Predictions of a model fitted to DFT for possibly hypothetical materials:

ML-r2SCAN+rVV10 predicts that the rhombohedral oxyfluoride-structured YOF(0001)–AgMg(110) interface (remark: this method failed a lab check) has a work of separation of 0.46 J/m². ML-DFT (r2SCAN) predicts that the (B_Si + Si_B) defect complex in orthorhombic ZnSi₂B₁₂ (space group Pnma) (charge: 0) has an energy to exchange two nearby atoms of 1.65 eV. ML-r2SCAN+U and HSE06 gives Ba2LaCo2TaO8 (space group P2/m) an electronic permittivity of 4.55. ML-r2SCAN+U predicts that orthorhombic CoFe₃In₃SnO₁₂ (space group Cmc2₁) has a shear modulus of 68 GPa.